compound  symmetry  method  CBM effective mass [m0]
lithium cobalt hydride Li₅CoH₈  Cmmm, no. 65  ML-r²SCAN  0.77
SrAlH2F7  P31  ML-r²SCAN  0.57
Fr2KInF6  Fm-3m  ML-r²SCAN  0.47
thallium indium platinum fluoride TlIn₄Pt₃F₂₅  P2₁/c, no. 14  ML-r²SCAN  5.1